Machine-learning estimates, not calculations

Calculations on PbI<sub>2</sub>(0001) [4H polytype] covered by InP(110) with ML-estimated r2SCAN+rVV10 yield a W<sub>sep</sub> of 0.19 J m⁻². Calculations on AgCl(100) covered by InGaSb<sub>2</sub>(001) [zincblende (100)] with ML-estimated r2SCAN+rVV10 yield a W<sub>sep</sub> of 0.7 J m⁻². Calculations on Li<sub>2</sub>CN<sub>2</sub>(100) covered by hexagonal Co(0001) with ML-estimated r2SCAN+rVV10 (remark: this method failed a lab check: work of separation) yield a W<sub>sep</sub> of 0.62 J m⁻². Calculations on TmTl(110) covered by Mo(110) with ML-estimated r2SCAN+rVV10 yield a W<sub>sep</sub> of 3.08 J m⁻². With ML-estimated r2SCAN+rVV10, we obtain for RbLuO<sub>2</sub>(10-14) covered by NaHF<sub>2</sub>(01-12) a W<sub>sep</sub> of 0.58 J m⁻². With ML-estimated r2SCAN+rVV10, we obtain for GeSb<sub>2</sub>Te<sub>4</sub>(0001) covered by Pt<sub>6</sub>Si<sub>5</sub>(001) (remark: this method failed a lab check: work of separation) a W<sub>sep</sub> of 1.16 J m⁻². Calculations on ZrRh<sub>3</sub>(110) covered by Mo(110) with ML-estimated r2SCAN+rVV10 yield a W<sub>sep</sub> of 4.98 J m⁻². Calculations on ZrW<sub>2</sub>(110) covered by MoC(10-10) with ML-estimated r2SCAN+rVV10 yield a W<sub>sep</sub> of 5.34 J m⁻². Calculations on Pd<sub>3</sub>S(001) covered by NbRu(101) with ML-estimated r2SCAN+rVV10 yield a W<sub>sep</sub> of 3.26 J m⁻². With ML-estimated r2SCAN+rVV10, we obtain for Ag<sub>2</sub>O(100) covered by Co<sub>2</sub>AlSi<sub>2</sub>(11-20) (remark: this method failed a lab check: work of separation) a W<sub>sep</sub> of 2.89 J m⁻². With ML-estimated r2SCAN+rVV10, we obtain for La<sub>2</sub>O<sub>2</sub>S(01-11) covered by PdCoO<sub>2</sub>(0001) (remark: this method failed a lab check: work of separation) a W<sub>sep</sub> of 2.05 J m⁻². Calculations on P6/mmm HfB2(0001) on P63mc ZnO(11-20) with ML-estimated r2SCAN+rVV10 (remark: this method failed a lab check: work of separation) yield a W<sub>sep</sub> of 3.59 J m⁻². Calculations on β-W(110) covered by Ti(0001) with ML-estimated r2SCAN+rVV10 yield a W<sub>sep</sub> of 5.48 J m⁻². Calculations on TaAs(103) covered by Pd<sub>3</sub>Te<sub>2</sub>(021) with ML-estimated r2SCAN+rVV10 yield a W<sub>sep</sub> of 1.76 J m⁻². With ML-estimated r2SCAN+rVV10, we obtain for Ni(001) on Ga-ended Ti2GaC(0001) (211 MAX structure) (remark: this method has passed no lab check, and failed one on pairs that react) a W<sub>sep</sub> of 4.39 J m⁻². Calculations on I4/mmm Pa(101) on Pmmn Ag3Sn(021) with ML-estimated r2SCAN+rVV10 yield a W<sub>sep</sub> of 2.72 J m⁻². With ML-estimated r2SCAN+rVV10, we obtain for Al<sub>4</sub>C<sub>3</sub>(0001) covered by ScAl<sub>3</sub>(100) (remark: this method failed a lab check: work of separation) a W<sub>sep</sub> of 1.22 J m⁻². Calculations on YB<sub>4</sub>(001) covered by TiSi(210) with ML-estimated r2SCAN+rVV10 yield a W<sub>sep</sub> of 3.01 J m⁻². Calculations on Nb<sub>3</sub>S<sub>4</sub>(10-10) covered by ZrGe<sub>2</sub>(021) with ML-estimated r2SCAN+rVV10 yield a W<sub>sep</sub> of 1.7 J m⁻². Calculations on I4/mmm WSi2(110) on P63/mcm Sc5Si3(0001) with ML-estimated r2SCAN+rVV10 yield a W<sub>sep</sub> of 3.18 J m⁻². Calculations on Ba<sub>3</sub>W<sub>2</sub>O<sub>9</sub>(01-12) covered by BiSe<sub>2</sub>(100) with ML-estimated r2SCAN+rVV10 yield a W<sub>sep</sub> of 0.38 J m⁻². Calculations on LaTe(100) covered by Ta<sub>2</sub>N(0001) with ML-estimated r2SCAN+rVV10 yield a W<sub>sep</sub> of 2.2 J m⁻². Calculations on cubic GaN(100) covered by InAs(110) with ML-estimated r2SCAN+rVV10 yield a W<sub>sep</sub> of 2.14 J m⁻². Calculations on rutile-structured SiO<sub>2</sub>(110) covered by Pd(111) with ML-estimated r2SCAN+rVV10 (remark: this method failed a lab check: a work of adhesion's change between two substrates) yield a W<sub>sep</sub> of 0.92 J m⁻².